formula; space group; system; method; remark; result
zirconium; P6_3/mmc; Ba in dilute solid solution; ML-r²SCAN; -; solution energy relative to the elemental solute 2.42 eV
Hf (0001)/scheelite-type CaMoO4 (001) interface; -; -; ML-r²SCAN+rVV10; this method failed a lab check; work of separation W_sep 2.88 J m⁻²
In0.8125Ga0.1875As0.875Sb0.125/In0.5Al0.5As0.75Sb0.25 heterostructure on In0.875Ga0.125As(001); -; -; ML-HSE06+SOC; this method failed a lab check; conduction band lineup (In0.5Al0.5As0.75Sb0.25 measured from In0.8125Ga0.1875As0.875Sb0.125) 0.67 eV
WCoAg2; I4/mmm; -; ML-r²SCAN; -; predicted Eg 0.00 eV